Q: What does ML-r2SCAN give for osmium in platinum at 400 K?
A: The free energy of grain boundary segregation is 0.00 eV.

Q: What does ML-r2SCAN give for barium in aluminum at 700 K?
A: The free energy of grain boundary segregation is -2.22 eV.

Task: estimate the ML-r2SCAN result for carbon in platinum at 800 K.
Answer: free energy of grain boundary segregation -0.32 eV

Task: estimate the ML-r2SCAN result for calcium in copper at 700 K.
Answer: free energy of grain boundary segregation -1.35 eV